Am1 K1 O3 Pt1 in C2/m was studied in ML-r²SCAN (remark: without LO-TO splitting), where its highest phonon wavenumber at q = 0 (without LO–TO splitting) equals 645 1/cm. InTaO4 (010) covered by Cu3Au (111) was studied in ML-r2SCAN+rVV10 with HSE06 band edges, where its Φ_Bn equals 2.1 eV. Sb3 Se1 V2 in Pm was studied in ML-r2SCAN+rVV10, where its plasma frequency equals 1.8 eV. Within ML-DD-RSH-CAM, Sb on F's site in BaMgSbF in I41/acd (remark: further charges may be stable) is found to have a (0/-1) charge transition level above the VBM of 1.8 eV. A carbon-for-sulfur substitution (C_{S}) in As1 Cd1 In1 S1 in R3m was studied in ML-HSE06 (remark: further charges may be stable), where its (0/-1) charge transition level above the VBM equals 0.2 eV. A nitrogen-for-bismuth substitution (N_{Bi}) in Bi1 P1 Sr2 Zn1 in P21/m was studied in ML-DD-RSH-CAM (remark: further charges may be stable), where its (0/-1) charge transition level above the VBM equals 0.8 eV. Within ML-RPBE, a (001)-oriented surface of Fe1 Li3 Na2 O4 in Pnnm is found to have a DFT-RPBE adsorption energy E_ads of H of -0.1 eV. A pair of Pt_Sb and Sb_Pt antisite defects in Pt3 Sb1 in Pmmn (charge: 0) was studied in ML-r²SCAN, where its ΔE for site exchange of a nearby atom pair equals 1.7 eV. a film of TiSi2 (111) (Fddd) on orthorhombic Ba2ZnBi2 (110) was studied in ML-r2SCAN+rVV10 (remark: this method failed a lab check), where its work of interfacial separation equals 0.9 J m-2. Within ML-r²SCAN, Mg1 Na2 Si1 in P-43m is found to have a low-frequency dielectric constant of 31. Ga7 Y3 in Cmmm was studied in ML-r²SCAN, where its estimated bandgap equals 0.0 eV. Be1 Cd1 Ga6 S14 Zn3 in P-1 was studied in ML-r²SCAN (remark: without LO-TO splitting), where its highest phonon wavenumber at q = 0 (without LO–TO splitting) equals 502 1/cm.